Surrogate-model predictions

ML-r²SCAN+rVV10 run on Mg(0001) on PtCoO2(01−12) (delafossite structure) (remark: this method has passed no lab check, and failed one on pairs that react) finished: work of separation = 2.65 J/m²
ML-r²SCAN+rVV10 run on rhombohedral Ti5Al2C3(0001)/hexagonal BaAg5(0001) finished: work of separation = 3.08 J/m²
ML-r²SCAN+rVV10 run on hcp Er(0001)/B2 ErMg(111) finished: work of separation = 2.34 J/m²
ML-r²SCAN+rVV10 run on cubic ZrRu(111)/hexagonal Mg(10-11) finished: work of separation = 3.18 J/m²
ML-r²SCAN+rVV10 run on Ruddlesden-Popper Ba2ZrS4(101)/cubic RbBr(100) finished: work of separation = 0.3 J/m²
ML-r²SCAN+rVV10 run on hexagonal V2AlC(0001)/orthorhombic PtGe(001) finished: work of separation = 3.79 J/m²
ML-r²SCAN+rVV10 run on trigonal Ag2F(10-10)/olivine-type BeAl2O4(100) (remark: this method failed a lab check: work of separation) finished: work of separation = 2.38 J/m²
ML-r²SCAN+rVV10 run on oP10-CrB4(101)/tetragonal Mn3Ga(001) finished: work of separation = 4.13 J/m²
ML-r²SCAN+rVV10 run on P-62m Pt2Ge(10-11) on Pnnm RuSb2(010) (remark: this method failed a lab check: work of separation) finished: work of separation = 2.14 J/m²
ML-r²SCAN+rVV10 run on C2/m MnPS3(001) on R-3m GaGeTe(0001) finished: work of separation = 0.22 J/m²
ML-r²SCAN+rVV10 run on cubic HoTl(100)/rhombohedral Bi(01-12) finished: work of separation = 1.91 J/m²
ML-r²SCAN+rVV10 run on hexagonal ZrNi3(0001)/cubic Ir(111) finished: work of separation = 5.59 J/m²
ML-r²SCAN+rVV10 run on cubic RuAl(111)/orthorhombic Ag2BaSnSe4(010) (remark: this method failed a lab check: work of separation) finished: work of separation = 2.56 J/m²
ML-r²SCAN+rVV10 run on tetragonal Nb3Si2(110)/trigonal MgBr2(0001) (remark: this method failed a lab check: work of separation) finished: work of separation = 0.4 J/m²
ML-r²SCAN+rVV10 run on Pm-3n Nb3Sn(100) on Pm-3m PrCd(110) finished: work of separation = 2.55 J/m²
ML-r²SCAN+rVV10 run on F-43m NiMnSb(100) on I4/mmm HfH2(101) finished: work of separation = 2.59 J/m²
ML-r²SCAN+rVV10 run on Pm-3m TbMg(100) on F-43m ScPdSb(110) (remark: this method failed a lab check: work of separation) finished: work of separation = 2.37 J/m²
ML-r²SCAN+rVV10 run on rhombohedral LiPb(10-11)/orthorhombic YSi(010) finished: work of separation = 1.43 J/m²
ML-r²SCAN+rVV10 run on bcc Cs(111)/C40 NbGe2(0001) finished: work of separation = 0.9 J/m²
ML-r²SCAN+rVV10 run on tetragonal YB4(110)/cubic SrMg(100) finished: work of separation = 2.72 J/m²
ML-r²SCAN+rVV10 run on cubic HfRu(100)/hexagonal ScB2(11-20) finished: work of separation = 4.62 J/m²
ML-r²SCAN+rVV10 run on interface between AgMg(110) and Nb2C(01−11) (remark: this method has passed no lab check, and failed one on pairs that react) finished: work of separation = 2.32 J/m²
ML-r²SCAN+rVV10 run on bcc Mo(110)/tetragonal CuAu(101) finished: work of separation = 3.61 J/m²
ML-r²SCAN+rVV10 run on tetragonal TaO2(110)/tetragonal Mo2B(101) finished: work of separation = 2.66 J/m²
ML-r²SCAN+rVV10 run on Cmcm CaAg(010) on P-3m1 Ti2O(01-11) finished: work of separation = 1.46 J/m²
ML-r²SCAN+rVV10 run on Fm-3m Rh2P(111) on Pm-3n Nb3Te(111) finished: work of separation = 3.67 J/m²
ML-r²SCAN+rVV10 run on P6/mmm ThNi2(10-11) on P63/mmc V2GaC(0001) finished: work of separation = 3.98 J/m²
ML-r²SCAN+rVV10 run on Fm-3m ScB12(110) on Pnma ZrGe(010) finished: work of separation = 3.35 J/m²
ML-r²SCAN+rVV10 run on trigonal SnS2(0001)/tetragonal CuGaS2(110) finished: work of separation = 0.22 J/m²
ML-r²SCAN+rVV10 run on rhombohedral Bi(01-15)/rhombohedral RbPrSe2(10-11) (remark: this method failed a lab check: work of separation) finished: work of separation = 0.41 J/m²
ML-r²SCAN+rVV10 run on I-43m Pd16S7(110) on Fd-3m PrMg2(110) finished: work of separation = 3.36 J/m²
ML-r²SCAN+rVV10 run on cubic ScAl3(110)/tetragonal Nb3Si2(110) finished: work of separation = 3.48 J/m²